Fm-3m KCl(100) grown on P4/nmm LaSF(001) was studied in ML-r²SCAN+rVV10 (remark: this method failed a lab check), where its work of separation per unit area equals 0.44 J/m².

Dy3NSe3 [Pnma] was studied in ML-HSE (remark: 4f levels left out), where its predicted energy band gap equals 2.00 eV.

Within ML-r²SCAN+rVV10, a-Al–B–Ti–O (29.9 at.% Al, 5.9 at.% B, 3.5 at.% Ti and 60.7 at.% O) (remark: a learned potential made the glass) is found to have a ρ of 3.10 g/cc.

Pm-3m TiRu(111) on F-43m InP(110) was studied in ML-r²SCAN+rVV10 (remark: this method failed a lab check), where its work of separation per unit area equals 3.19 J/m².